Values estimated by a neural network for real and hypothetical materials:

| formula | symmetry | method | result |
|---|---|---|---|
| NaB6O6N3 | P-31m | ML-r2SCAN | formation energy -2.1 eV/atom |
| Sr2O2BrCl5 | Pc | ML-r2SCAN+U+rVV10 | bulk modulus 23 GPa |